The (0 0 1) surface of tetragonal In1 N4 Ta1 Zn2 (#121) was studied in ML-r2SCAN+rVV10, where its VBM depth below vacuum equals 5.1 eV.
tetragonal At1 Cl2 F3 N6 Zn12 (#121) was studied in ML-r2SCAN+rVV10, where its predicted electronic band gap equals 1.3 eV.
hexagonal Mo3 Si5 Zn1 (#178) was studied in ML-r²SCAN, where its plasma frequency ωp equals 2.1 eV.
Within ML-r2SCAN with HSE06's shift, non-crystalline tin lanthanum oxynitride (La/(Sn+La) = 0.33, N/(N+O) = 0.15) (remark: a learned potential made the glass; this method failed a lab check) is found to have a predicted Tauc gap of 2.7 eV.
Within ML-r2SCAN+rVV10 with HSE06 band edges, Chevrel-phase Mo3Te4(10-11) on scheelite-type ZrGeO4(001) (remark: this method failed a lab check) is found to have a barrier height ΦBn of 2.0 eV.
cubic BaF2(110) on rock-salt NiO(100) was studied in ML-r2SCAN+rVV10 with HSE06 band edges, where its valence band discontinuity ΔEv (positive if higher in BaF2) equals -3.8 eV.
The interchange of one Pd atom and one Pt atom in tetragonal Pd2 Pt2 Rh1 (#139) (charge: 0) was studied in ML-r²SCAN, where its E_f (close antisite pair) equals 0.1 eV.
hexagonal H1 Li2 Nb3 O6 (#187) was studied in ML-r²SCAN, where its high-frequency dielectric constant ε∞ equals 7.6.
Within ML-r2SCAN with HSE06's shift, amorphous Ti80Al14Ta6 oxide (remark: a learned potential made the glass; this method failed a lab check) is found to have a predicted Tauc gap of 4.1 eV.
Within ML-r²SCAN, the (11-20) surface of hexagonal C2 Ga1 Mg1 V4 (#187) is found to have a surface energy per unit area of 2.2 J/m^2.
tetragonal Cd2 Hg1 Mg1 Se4 (#121) was studied in ML-r2SCAN and r2SCAN+rVV10, where its static dielectric constant equals 11.
Within ML-r2SCAN+rVV10, non-crystalline W0.56Zr0.44O2.56 (remark: a learned potential made the glass) is found to have a formation energy per atom (E_form) of -2.8 eV per atom.
amorphous Co69Si19Ta12 was studied in ML-r²SCAN (remark: a learned potential made the glass), where its formation energy per atom (E_form) equals -0.1 eV per atom.
non-crystalline As0.7S0.19Si0.11 was studied in an ML model of a learned potential, where its density equals 3.8 g/cm3.
Within ML-r2SCAN+rVV10, triclinic C4H6N2O7SSr (#2) is found to have a me* of 11 mₑ.
Sr migration by the interstitial mechanism in Sr3N2 (Ia-3) (charge: 2, path: the easiest) was studied in ML-HSE06 on a learned potential's paths, where its E_mig equals 0.7 eV.
Within ML-r2SCAN, quasi-harmonic to first order, orthorhombic Mn1 N1 Sc2 (#63) is found to have a r2SCAN-calculated average linear thermal expansivity at T = 300 K of 10 ×10⁻⁶ K⁻¹.
Within ML-r²SCAN, the (1 0 0) surface of cubic In1 Li1 Se2 (#227) is found to have a VBM depth below vacuum of 5.7 eV.
non-crystalline Mg0.62Al0.3Sc0.08O1.19 was studied in ML-r²SCAN (remark: a learned potential made the glass), where its formation energy per atom (ΔEf) equals -3.0 eV per atom.
Within ML-r²SCAN, hexagonal Al3 Ge2 La3 Rh1 (#189) is found to have a predicted electronic band gap of 0.0 eV.
Within ML-r2SCAN+rVV10, the (110) surface of CdSnAs2 (I-42d) is found to have a surface energy per unit area of 0.7 J/m^2.
Within ML-r²SCAN, a TaTc/a-SiO2 stack (remark: a learned potential made the glass; this method failed a lab check) is found to have an effective work function of 4.1 eV.
K2SrPdBr6 (I4/mmm) was studied in ML-r2SCAN+rVV10, where its bulk modulus B equals 20 GPa.
crystalline MoTiN2 on amorphous HfO2 was studied in ML-r²SCAN (remark: a learned potential made the glass), where its unrelaxed work of separation equals 2.0 J/m^2.